ML-DFT-r2SCAN predicts that SrNiOS (#129) has a hole effective mass in the ab plane of 1.11 m₀.
ML-DFT-r2SCAN predicts that Mg4SnSi (P4/mmm) has a hole effective mass in the ab plane of 0.260 m₀.
ML-DFT-r2SCAN gives KAlO₂ (#166) a hole effective mass in the ab plane of 1.88 m₀.
ML-DFT-r2SCAN predicts that Fr₃BaCa₂H₉ (#164) has a hole effective mass in the ab plane of 1.39 m₀.
ML-r2SCAN+rVV10 gives Cu₄Hf₇S₁₆ (#160) a hole effective mass in the ab plane of 0.94 m₀.
ML-DFT-r2SCAN gives BaBe₂Hf₂O₇ (#139) a hole effective mass in the ab plane of 1.66 m₀.
ML-DFT-r2SCAN predicts that Sr₆Ag₂N₃Cl (#164) has a hole effective mass in the ab plane of 5.5 m₀.
ML-r2SCAN+U predicts that MnSiO3 (I41/a) has a hole effective mass in the ab plane of 19.6 m₀.